WN2 (P-6m2), (0001) surface, from the bulk band edges
functional: ML-DFT (r2SCAN)
ionization energy: 7.2 eV

C3H7MnNO7 (P212121), (001) surface, from the bulk band edges
functional: ML-hybrid DFT (HSE06)
ionization energy: 6.7 eV

AsNiO6V(01-1) surface (P-1, #2), from the bulk band edges
functional: ML-DFT (r2SCAN)
ionization energy: 8.0 eV

CrScSe6Y2(010) surface (P2_1/c, #14), from the bulk band edges
functional: ML-hybrid DFT (HSE06)
ionization energy: 6.0 eV

Li3Sb (trilithium antimonide) (Fm-3m, #225), (211) slab, from the bulk band edges
functional: ML-hybrid DFT (HSE06)
ionization energy: 3.6 eV

ZnGeN2 (I-42d), (310) surface, from the bulk band edges
functional: ML-hybrid DFT (HSE06)
ionization energy: 6.8 eV

Rb2HfF6 (rubidium hexafluorohafnate(IV)) (Fm-3m, #225), (331) slab, from the bulk band edges
functional: ML-DFT (r2SCAN)
ionization energy: 9.2 eV

BaMoO6Se(001) surface (P2_1/c, #14), from the bulk band edges
functional: ML-DFT (r2SCAN)
ionization energy: 6.9 eV

Na3AsSe3 (Pna21), (100) surface, from the bulk band edges
functional: ML-DFT (r2SCAN)
ionization energy: 4.8 eV

Ba2MgO6U(331) surface (Fm-3m, #225), from the bulk band edges
functional: ML-hybrid DFT (HSE06)
ionization energy: 6.2 eV

Ca2SiO4 (calcium orthosilicate) (Imma, #74), (001) slab, from the bulk band edges
functional: ML-DFT (r2SCAN)
ionization energy: 5.8 eV

EuHfO6RaZr(100) surface (F-43m, #216), from the bulk band edges
functional: ML-DFT (r2SCAN)
ionization energy: 2.0 eV

CaO2 (C2/c), (301) surface, from the bulk band edges
functional: ML-hybrid DFT (HSE06)
ionization energy: 5.9 eV

B2MnO5Sr(100) surface (P2_1/c, #14), from the bulk band edges
functional: ML-hybrid DFT (HSE06)
ionization energy: 4.7 eV

CaSi2O5 (P-1), (110) surface, from the bulk band edges
functional: ML-DFT (r2SCAN)
ionization energy: 7.2 eV

CsO6Rh(0001) surface (P6/mmm, #191), from the bulk band edges
functional: ML-hybrid DFT (HSE06)
ionization energy: 6.0 eV

BaMo2O7 (barium dimolybdate) (Pa-3, #205), (100) slab, from the bulk band edges
functional: ML-DFT (r2SCAN)
ionization energy: 8.3 eV

Cd2O4Ti(111) surface (Fddd, #70), from the bulk band edges
functional: ML-hybrid DFT (HSE06)
ionization energy: 6.3 eV

MgTiO3 (Cmcm), (100) surface, from the bulk band edges
functional: ML-DFT (r2SCAN)
ionization energy: 6.7 eV

BaNd2O4(101) surface (Pnma, #62), from the bulk band edges
functional: ML-DFT (r2SCAN)
remark: 4f levels left out
ionization energy: 4.7 eV

AlInMgSe4(110) surface (Cmcm, #63), from the bulk band edges
functional: ML-DFT (r2SCAN)
ionization energy: 6.1 eV

NbO8RhSr4(021) surface (Cmmm, #65), from the bulk band edges
functional: ML-hybrid DFT (HSE06)
ionization energy: 4.1 eV

B4Bi2CdO10(110) surface (P2_1/c, #14), from the bulk band edges
functional: ML-DFT (r2SCAN)
ionization energy: 6.5 eV

C14H16N2O2(10-1) surface (P2_1, #4), from the bulk band edges
functional: ML-r2SCAN+rVV10
ionization energy: 5.5 eV